ML estimates for materials that may not exist.

- monoclinic Ni2(OH)3Cl (C2/m): ML-r2SCAN shifted to the HSE06 gap lowest photon energy with direct absorption coefficient α_dir ≥ 1 μm⁻¹ 5.14 eV
- monoclinic ZrMoO4 (C2/m): ML-r2SCAN+U shifted to the HSE06 gap lowest photon energy with direct absorption coefficient α_dir ≥ 1 μm⁻¹ 1.65 eV
- Na6IO6 (R-3): ML-r2SCAN shifted to the HSE06 gap lowest photon energy with direct absorption coefficient α_dir ≥ 1 μm⁻¹ 2.55 eV
- TlBiCdBr6 (P-31c): ML-r2SCAN shifted to the HSE06 gap+SOC lowest photon energy with direct absorption coefficient α_dir ≥ 1 μm⁻¹ 2.70 eV
- triclinic ordered K0.5Rb1.5IClF8 (P-1): ML-r2SCAN shifted to the HSE06 gap lowest photon energy with direct absorption coefficient α_dir ≥ 1 μm⁻¹ 4.90 eV
- Sr3Ag6Ge3Se4S8 (Pm): ML-r2SCAN+rVV10 shifted to the HSE06 gap lowest photon energy with direct absorption coefficient α_dir ≥ 1 μm⁻¹ 2.46 eV
- Cs2Na3F5 (Ibam): ML-r2SCAN shifted to the HSE06 gap lowest photon energy with direct absorption coefficient α_dir ≥ 1 μm⁻¹ 7.94 eV
- Fe6MgO7(PO4)2 (C2): ML-r2SCAN shifted to the HSE06 gap+SOC lowest photon energy with direct absorption coefficient α_dir ≥ 1 μm⁻¹ 3.13 eV
- monoclinic ordered Zn0.5Hg0.5F2 (P2_1/c): ML-r2SCAN+U shifted to the HSE06 gap lowest photon energy with direct absorption coefficient α_dir ≥ 1 μm⁻¹ 4.46 eV
- Ca3MoN4 (R-3): ML-r2SCAN shifted to the HSE06 gap lowest photon energy with direct absorption coefficient α_dir ≥ 1 μm⁻¹ 3.60 eV
- tetragonal Na2LaInF8 (I-4m2): ML-r2SCAN shifted to the HSE06 gap lowest photon energy with direct absorption coefficient α_dir ≥ 1 μm⁻¹ 7.76 eV
- orthorhombic LiGeB6 (Cmce): ML-r2SCAN+rVV10 shifted to the HSE06 gap lowest photon energy with direct absorption coefficient α_dir ≥ 1 μm⁻¹ 3.26 eV
- triclinic C7H11ClI2O2Cd (P-1): ML-r2SCAN+rVV10 shifted to the HSE06 gap lowest photon energy with direct absorption coefficient α_dir ≥ 1 μm⁻¹ 4.83 eV
- monoclinic CoHf(PO4)2 (P2_1/m): ML-r2SCAN+U shifted to the HSE06 gap lowest photon energy with direct absorption coefficient α_dir ≥ 1 μm⁻¹ 5.09 eV
- monoclinic Na3CrSc2S6 (C2/m): ML-r2SCAN shifted to the HSE06 gap lowest photon energy with direct absorption coefficient α_dir ≥ 1 μm⁻¹ 2.96 eV
- orthorhombic Na3CuO2 (Ibam): ML-r2SCAN shifted to the HSE06 gap lowest photon energy with direct absorption coefficient α_dir ≥ 1 μm⁻¹ 3.22 eV
- monoclinic BiLuAu2O6 (P2_1/m): ML-r2SCAN shifted to the HSE06 gap lowest photon energy with direct absorption coefficient α_dir ≥ 1 μm⁻¹ 2.59 eV
- monoclinic Cu5PtCl12 (C2/m): ML-r2SCAN+U shifted to the HSE06 gap lowest photon energy with direct absorption coefficient α_dir ≥ 1 μm⁻¹ 1.73 eV
- Ca3CdTe4O16 (P2): ML-r2SCAN shifted to the HSE06 gap lowest photon energy with direct absorption coefficient α_dir ≥ 1 μm⁻¹ 4.35 eV
- monoclinic KSb2HCN2O5 (Cc): ML-r2SCAN shifted to the HSE06 gap lowest photon energy with direct absorption coefficient α_dir ≥ 1 μm⁻¹ 4.33 eV
- rhombohedral CsSr2IO6 (R-3): ML-r2SCAN shifted to the HSE06 gap lowest photon energy with direct absorption coefficient α_dir ≥ 1 μm⁻¹ 5.34 eV
- Mn3(AsO4)2 (P-1): ML-r2SCAN+U shifted to the HSE06 gap lowest photon energy with direct absorption coefficient α_dir ≥ 1 μm⁻¹ 3.98 eV
- Na3Bi3VO8 (R-3m): ML-r2SCAN shifted to the HSE06 gap lowest photon energy with direct absorption coefficient α_dir ≥ 1 μm⁻¹ 2.91 eV
- NaCo2FeF8 (Cmmm): ML-r2SCAN+U shifted to the HSE06 gap lowest photon energy with direct absorption coefficient α_dir ≥ 1 μm⁻¹ 3.15 eV